Estimated by a model fitted to DFT

Within surrogate r2SCAN+rVV10, PrPt2(110) [Fd-3m] on a W5Si3(110) [I4/mcm] substrate is found to have a work of separation of 3.66 J/m².
Within surrogate r2SCAN+rVV10, Cu(111)/IrO2(100) (remark: this method has passed no lab check, and failed one on pairs that react) is found to have a work of separation of 2.59 J/m².